All values below are estimates from a machine-learned model of what the named method would give, not calculations or measurements. Some random noise has been added.

With ML-estimated r2SCAN, the relaxed work of separation (cost per unit area of detaching the film, with the impurity on the more favourable face) for the Pb(001)/NiSi(111) (MnP structure) boundary decorated with 2.6e14 H atoms per square centimetre (remark: not checked against measurements) is 1.0 J/m2.
For Au(111) in contact with Nb-ended NbB2(0001) (aluminium diboride structure) across an interface containing 13.0 F atoms per square nanometre (remark: not checked against measurements), we find the ML-estimated r2SCAN relaxed work of separation to be 0.0 J/m2.
Here the relaxed separation energy per unit area for the NiAl(110)/Ta2C(01-12) (anti-CdI2 structure) boundary decorated with an amount of O equivalent to 2/3 ML (remark: this method has passed no lab check, and failed one on pairs that react) is given by ML-estimated r2SCAN+rVV10 as 1.48 J/m².
If you need the relaxed work of adhesion for a film of Mo(110) on TaN-ended Ta2N(10-11) (ε-Fe2N structure) with Cl at 6.3 atoms per nm² at the interface (remark: this method has passed no lab check, and failed one on pairs that react), ML-estimated r2SCAN+rVV10 gives 0.78 J/m2.
Result for the Au(001)/polar orthorhombic hafnia-type ZrO2(210) interface with 6.0 P atoms per square nanometre (remark: not checked against measurements), ML-estimated r2SCAN level, work of separation: 0.7 J/m².
For Ag(111)/Ru-ended caesium chloride-type RuSi(111) with 13.7 C atoms per square nanometre between film and substrate (remark: not checked against measurements), the ML-estimated r2SCAN relaxed separation energy per unit area is 1.0 J/m².
System: a layer of TiN(001) on a substrate of TiB(210) (FeB structure) with S at a dose of 1.0e15 cm^-2 sandwiched between them (remark: this method has passed no lab check, and failed one on pairs that react); functional: ML-estimated r2SCAN+rVV10; interfacial work of separation: 0.9 J/m².
ML-estimated r2SCAN predicts the relaxed work of separation (impurity left on the energetically preferred surface) for rhombohedral oxyfluoride-type YOF(0001) covered first with F at 0.19 monolayer coverage and then with Cr(110) (remark: not checked against measurements) to be 0.4 J/m².
